# Estimates from a network trained on simulations for materials that may not exist

When TaAs₂ (201̄) (C2/m)/SnF₄ (001) (I4/mmm) is calculated with ML-r2SCAN+rVV10 (remark: this method failed a lab check), the work of separation is 0.45 J/m².

When tetragonal MnZn₂PdPt₂Rh₂ [I4̄m2] is calculated with ML-r²SCAN, the bulk modulus is 197 GPa.

When Lu5Si3 on Si(110) is calculated with ML-r2SCAN with HSE06 band edges (remark: this method failed a lab check), the electron barrier is 0.34 eV.

When cubic intermetallic TiTcPtAl [F4̄3m] is calculated with ML-r²SCAN, the shear modulus is 128 GPa.

We ran ML-r2SCAN+U on monoclinic BaP₂O₇ [P2₁] (calculated at 300 K) and found that its isotopically pure lattice thermal conductivity is 0.87 W/(m K).

We ran ML-RPBE on the (001) face of orthorhombic intermetallic Lu₃Cu₃Sn₈ [Immm] and found that its adsorption energy of S by RPBE is -1.50 eV.

When the (131̄) face of monoclinic Mo₃Ga₃Ge₂Sb [C2] is calculated with ML-r2SCAN+rVV10, the surface energy is 1.78 J/m².

We ran ML-r2SCAN+rVV10 on orthorhombic intermetallic Na₃Cd₄ [Immm] and found that its shear modulus is 10.7 GPa.